Q: What does ML-r2SCAN+U give for O12P3W2 [P-1, no. 2]?
A: The estimated band gap is 1.40 eV.